Mg2GaSn (space group P4/mmm) by ML-r2SCAN => light transmittance τv of a 10 nm layer 14 %
Na2Pd4CuTe3 (space group P-4m2) by ML-r2SCAN => light transmittance τv of a 10 nm layer 48 %